Surrogate-model predictions

- Pnma ZrPtGe(100) on P63/mmc Ru(10-10): surrogate r2SCAN+rVV10 work of separation 4.7 J/m²